Surrogate-model predictions

Compound  Method  Remark  W_sep [J m-2]
cubic Laves phase LuIr2 (111)/hexagonal Co (10-11) junction  estimated r2SCAN+rVV10  -  4.11
monoclinic Ni3Sn4 (100)/tetragonal TiAl3 (112) junction  estimated r2SCAN+rVV10  -  3.01
B1 HoAs (100)/tetragonal NbPd3 (001) junction  estimated r2SCAN+rVV10  -  2.96
orthorhombic NiSi (111)/α-Li2O (111) junction  estimated r2SCAN+rVV10  this method failed a lab check: work of separation  1.31
rutile-type IrO2 (101)/hexagonal LiO (0001) junction  estimated r2SCAN+rVV10  this method failed a lab check: work of separation  0.8
Pm-3m SrTiO3(100) on P-3m1 AgScSe2(10-14)  estimated r2SCAN+rVV10  -  0.98
orthorhombic VB (010)/trigonal TiTe2 (0001) junction  estimated r2SCAN+rVV10  -  2.12
TiAl3-type NbGa3 (001)/cubic Sr3SnO (100) junction  estimated r2SCAN+rVV10  -  1.65
face-centered cubic Rh (110)/hexagonal MgTe (10-10) junction  estimated r2SCAN+rVV10  this method failed a lab check: work of separation  2.09
L12-ordered CuAu3 (110)/rutile-type IrO2 (100) junction  estimated r2SCAN+rVV10  -  1.94
Fdd2 Y3Ge5(010) on Pm-3m VTc(110)  estimated r2SCAN+rVV10  -  3.26
C49 ZrSi2 (010)/tetragonal AgLaOS (001) junction  estimated r2SCAN+rVV10  this method failed a lab check: work of separation  2.41